- Mg8Ru3Pt3Pb3 intermetallic (space group P3m1, #156): ML-r²SCAN resistivity ρ at 300 K 34 μΩ cm